Estimated by a model fitted to DFT

formula & space group & case & method & remark & result \\
\hline
4H-SiC & - & substitutional nitrogen on the carbon sublattice next to interstitial potassium & ML-estimated HSE06 & - & binding energy for E_F pinned at mid-gap -0.48 eV \\
alpha-Al2O3 & - & nearest-neighbor pair of an Al vacancy and Fe at an Al site & estimated HSE06 & - & binding energy (positive if they attract) (between neutral defects) 1.02 eV \\
HfZrO4 & Pc & complex of Li on the Hf site and interstitial C, an ordered alloy & surrogate HSE06 & - & binding energy associated with Li_Hf(-1) + C_i(+4) → Li_Hf–C_i(+3) 2.7 eV \\
baddeleyite (ZrO2) & - & P at an O site next to interstitial H & surrogate HSE06 & shallow levels aren't counted & 0/-2 thermodynamic level below the CBM 0.77 eV \\
diamond & - & Fe_C–V_C pair with charge 0 & surrogate r2SCAN & - & kinetic barrier to long-range diffusion 7.67 eV \\
bixbyite In2O3 & Ia-3 & W_In substitutional defect with K at an interstitial site as its nearest neighbour & ML-estimated HSE06 & - & binding energy, neutral complex from neutral partners -0.58 eV \\
α-quartz SiO2 & P3221 & Be on Si's site next to Cd on Si's site & surrogate HSE06 & shallow levels aren't counted & thermodynamic -3/-4 level above the valence band 4.72 eV \\
ZrSiO4 & I41/amd & P in place of one Si atom next to a Co atom at an interstitial site & ML-HSE06 & - & binding energy of the complex formed via P_Si(-1) + Co_i(0) → P_Si–Co_i(-1) 1.23 eV \\
zinc-blende GaAs & - & Na_Ga-Te_As pair & ML-HSE06 & - & pair binding energy for a Fermi level at the conduction band's bottom 0.86 eV \\
hexagonal La2O3 & - & Y_La substitution beside chlorine replacing an oxygen atom & estimated HSE06 & - & pair binding energy (Cl_O(+1) + Y_La(0) → Cl_O–Y_La(+1)) 0.35 eV \\
HfO2 & Pca21 & Zr_Hf-Cu_i complex & surrogate HSE06 & - & fixed-charge binding energy (q = -1) 0.22 eV \\
β-Ga2O3 & - & Ta on Ga's site next to interstitial Ga & ML-predicted HSE06 & - & binding energy (positive if they attract) (Fermi level at the host's own trapped hole's level) -1.68 eV \\
GaP & F-43m & Hf migration by the interstitial mechanism, zinc-blende, charge 0 & ML-HSE06 & - & rate-limiting migration barrier 1.79 eV \\
Pt & - & F_Pt bound to a nearest-neighbour Pt vacancy, fcc & surrogate r2SCAN & - & kinetic barrier to long-range diffusion 0.67 eV \\
wurtzite BeO & P63mc & B_Be-Sc_Be pair & estimated HSE06 & shallow levels aren't counted & energy of the +2/0 transition above the valence band top 6.15 eV \\
LiTaO3 & R3c & interstitially diffusing Pd, q = +2, rhombohedral & surrogate r2SCAN & - & long-range migration barrier 1.84 eV \\